Values estimated by a neural network (not first-principles results)

compound  space group  system  functional  remark  result
Cu3Au(111)/orthorhombic perovskite-structured SrHfO3(001) interface  -  -  ML-r²SCAN+rVV10  this method failed a lab check  work of interfacial separation per unit area 1.11 J/m^2
monoclinic Al2CuNb6Ni9Sr  P2/m, No. 10  -  ML-r2SCAN meta-GGA  -  predicted band gap 0.00 eV
orthorhombic calcium gold germanide (Ca2AuGe3)  Fddd, No. 70  -  ML-r2SCAN meta-GGA  -  modulus of elasticity in shear 40.2 GPa
triclinic ordered CaPTe0.5S4.5  P-1, No. 2  antisite tellurium on the calcium sublattice (Te_Ca)  ML-HSE06 hybrid DFT  further charges may be stable  acceptor ionization energy (-/0) 1.92 eV
orthorhombic Lu2O12W3  -  -  ML-r2SCAN meta-GGA  -  predicted band gap 5.24 eV
tetragonal CdClLi4O15V5  P42/mmc, No. 131  -  ML-r2SCAN meta-GGA  -  electron effective mass 9.1 m_e
LaN(100) (Fm-3m)/Cu2CdSnS4(001) (I-42m)  -  -  ML-r²SCAN+rVV10 with HSE06 band edges  -  valence band offset (film relative to the substrate) 0.34 eV
Pt4AuIn  P21/m  (10-2) surface  ML-r2SCAN meta-GGA  -  surface energy σ 1.32 J/m^2